Approximate values from a learned model for known or invented materials (not calculations).

formula; functional; remark; result
In0.25Al0.5Ga0.25N/InxGa1−xN (x = 0.125) interface, pseudomorphic on GaN(0001); ML-HSE06+SOC; this method failed a lab check; hole barrier from the first layer into the second -0.19 eV
Al0.875Ga0.125P0.6875Sb0.3125/AlAs on Zn0.5Mg0.5S(110); ML-HSE06+SOC; this method failed a lab check; electron barrier from the first layer into the second 0.11 eV